CaSb2O6 (space group P42/mnm), at 300 K
functional: ML-r2SCAN+U
heat-capacity-weighted phonon–phonon linewidth in per cent of frequency: 1.00

ordered Ba₀.₅Ca₀.₅PdCo₂ (space group No. 38)
functional: ML-r2SCAN
S-wave velocity VS: 1.94 km s⁻¹

Sr₃Cu₂Zn (space group No. 164)
functional: ML-r2SCAN
longitudinal sound velocity: 3.33 km s⁻¹

Rb3Ba4Ga3Sn3As2Se13 (space group I-4)
functional: ML-r2SCAN+rVV10 and r2SCAN
max. longitudinal piezo voltage constant g: 50 mV m/N